Estimates from a network trained on simulations for possibly hypothetical materials:

[ML-r2SCAN] amorphous Fe–Si–P (49 at.% Fe, 32 at.% Si and 19 at.% P) (remark: a learned potential made the glass): density = 5.86 g/cm³
[ML-HSE06 + SOC] In0.5Al0.5As/Al0.5Ga0.5As on GaAs(001) (remark: this method failed a lab check): electron barrier from the first layer into the second = 0.27 eV
[ML-HSE06] Ca3(PO4)2 [R-3], neutral O vacancy (V(O)), O-rich regime: formation energy = 4.92 eV
[ML-r²SCAN+rVV10 with HSE06 band edges] P63/mmc MoSe2(0001) on Pnma MoO3(100): valence offset (film less substrate) = 2.86 eV
[ML-r2SCAN] GdInN2 [Pna21]: predicted band gap = 1.53 eV
[ML-r2SCAN] Ca5Ti2N6 [P-1], interchange of one Ca atom and one Ti atom, charge: 0: energy to exchange two nearby atoms = 2.72 eV
[ML-r²SCAN+rVV10 with HSE06 band edges] RbDyS2 [R-3m], Br incorporated on the S sublattice (Br(S)) (remark: further charges may be stable; 4f levels left out): transition level above valence band (+1/0) = 3.14 eV
[ML-r2SCAN] post-perovskite CaPtO3: electronic permittivity by r2SCAN = 6.44